Output of a DFT surrogate for real and hypothetical materials (not first-principles results)

With ML-r2SCAN with HSE06's shift, we obtain for glassy La-Al-Zr-O (cation ratio La:Al:Zr = 68:22:10) (remark: a learned potential made the glass; this method failed a lab check) an estimated Eg (Tauc) of 5.25 eV.

Calculations on a CoAl (110) coating on CaF2 (111) with ML-r2SCAN+rVV10 (remark: this method failed a lab check) yield an interfacial cleavage energy of 0.40 J/m^2.

With ML-HSE06 + spin-orbit coupling, we obtain for Zn0.25Cd0.5Mg0.25S/In0.25Al0.75As0.75Sb0.25 on In0.46Al0.54As(001) (remark: this method failed a lab check) a valence band offset ΔEv (positive if lower in In0.25Al0.75As0.75Sb0.25) of -1.58 eV.

Calculations on Zr2O2Te (I4/mmm, #139) with ML-r²SCAN yield a shear modulus of elasticity of 70 GPa.

Calculations on Ti3Hf2N (P4_132, #213) with ML-PBEsol yield a shear modulus of elasticity of 61 GPa.

Calculations on Na4TiGeTe2O12 (P-1, #2) with ML-r²SCAN yield an estimated Eg of 2.75 eV.

With ML-r2SCAN+rVV10, we obtain for monolayer GeS on Ru(0001) an unrelaxed W_sep of 2.50 J/m^2.

With ML-r2SCAN+rVV10 with HSE06 band edges, we obtain for a S_P center in SrIn2P2 (P6_3/mmc, #194) (optimal growth conditions for forming the defect) (remark: further charges may be stable) a formation energy for EF in the middle of the band gap of 1.44 eV.

Calculations on Fe3Ge5Sb3As (Im-3m, #229) with ML-r2SCAN and r2SCAN+rVV10 yield an ε∞ of 27.6.

With ML-r2SCAN+rVV10, we obtain for glassy Si28.6Al8.1O51.3N12 (remark: a learned potential made the glass) an E_form of -2.57 eV per atom.

With ML-r2SCAN+rVV10, we obtain for Li3As4O12 (R3c) an estimated Eg of 0.00 eV.

With ML-r2SCAN+rVV10, we obtain for glassy Ge/W-doped SnO2 (8 cation % Ge and 2 cation % W) (remark: a learned potential made the glass) a Young's modulus of elasticity of 121 GPa.

With ML-r²SCAN, we obtain for Dy3SbSn4 (P-6) an intrinsic resistivity at 300 K of 31.5 micro-ohm cm.

Calculations on glassy Si-Y-B-Al-O (cation ratio Si:Y:B:Al = 38:32:16:14) with ML-r2SCAN+rVV10 (remark: a learned potential made the glass) yield a mass per unit volume of 3.44 g/cm3.

With ML-r²SCAN, we obtain for largely disordered HfPt on amorphous HfO2 (remark: a learned potential made the glass; this method failed a lab check) an effective work function of 3.62 eV.

Calculations on ZnLaAlTeS3 (P1) with ML-r²SCAN yield an ε∞ of 6.41.

With ML-r²SCAN, we obtain for W5CdB18 (P3m1) (remark: without LO-TO splitting) a highest optical phonon frequency at Γ of 990 cm-1.

Calculations on AgHgMg2InTeS4 (P1) with ML-r2SCAN+rVV10 yield a shear modulus of elasticity of 15.4 GPa.

Calculations on amorphous As25Ge18Ga16Te32Se9 with ML-r2SCAN+D3 (remark: a learned potential made the glass) yield an E_form of -0.08 eV per atom.

With ML-r²SCAN, we obtain for the interface between WPt and ZrO2 (remark: a learned potential made the glass) a rigid work of separation of 2.50 J/m^2.

Calculations on ordered BeSnAs1.5P0.5 (C2, #5) with ML-r2SCANh (remark: without LO-TO splitting) yield a highest optical phonon frequency at Γ of 564 cm-1.

With ML-r²SCAN, we obtain for melt-quenched amorphous cobalt-indium (66 at.% Co and 34 at.% In) (remark: a learned potential made the glass) a mass per unit volume of 8.64 g/cm3.

With ML-r2SCAN with HSE06 band edges, we obtain for an O_F center in Ba3Al2F12 (Pnnm, #58) (remark: further charges may be stable) an E(0/−1) - E_VBM of 3.46 eV.

With ML-r2SCAN+rVV10, we obtain for Al6Ga2As7P (C2) a shear modulus of elasticity of 45.2 GPa.

With ML-r2SCAN+rVV10 with HSE06 band edges, we obtain for a Ga (010) coating on LaScO3 (010) a Schottky barrier Φn of 2.60 eV.

Calculations on the Ge (100)–AuSb2 interface with ML-r2SCAN with HSE06 band edges (remark: this method failed a lab check) yield a Schottky barrier Φn of 0.61 eV.

With ML-r²SCAN, we obtain for amorphous Co67B18Sc15 (remark: a learned potential made the glass) a mass per unit volume of 7.03 g/cm3.

With ML-r2SCAN+rVV10, we obtain for Sr5Si3PtSe7 (I4/mmm) (at 300 K) a κ_lat without phonon-isotope scattering of 1.28 W/m-K.

With ML-r²SCAN, we obtain for Yb4NdNi6B13 (Cmmm, #65) an average linear thermal expansivity at T = 300 K of 8.6 ppm/K.

With ML-r²SCAN, we obtain for MgTiGa2 (P4/mmm, #123) an intrinsic resistivity at 300 K of 13.0 micro-ohm cm.

With ML-r²SCAN, we obtain for the (101) surface of LiRuIrO4 (Imma) a ΔE_NH3* (r2SCAN) of -1.71 eV.

With ML-r²SCAN, we obtain for Sc2Se (P4/nmm, #129) a compression modulus of 77 GPa.